According to ML-DFT (r2SCAN), the (10-1) RhH3 surface [C2/m, No. 12] has a DFT-r2SCAN adsorption energy of atomic fluorine of 0.04 eV.